Surrogate-model predictions

Compound, Case, Method, Remark, Thermodynamic charge transition level (-2/-3) from the valence band [eV]
β-Si3N4, La_Si-V_Si complex, ML-predicted HSE06, shallow levels aren't counted, 2.68